Surrogate-model predictions for real and hypothetical materials:

Calculations on calcium selenate(011) (Pnma, no. 62) with ML-r2SCAN+U+rVV10 yield an ionisation energy of 7.58 eV. With ML-HSE06, we obtain for HgRu(BO3)2 (R-3, no. 148) a predicted band gap Eg of 1.85 eV. With ML-r2SCAN+rVV10 with HSE06 band edges, we obtain for a hexagonal Pt2Si3(10-10) contact to orthorhombic BiNbO4(010) (remark: this method failed a lab check) a ΦBn of 1.47 eV. With ML-r2SCAN, we obtain for Ho4PtGa12 (Im-3m, no. 229) a formation enthalpy of -0.69 eV atom⁻¹.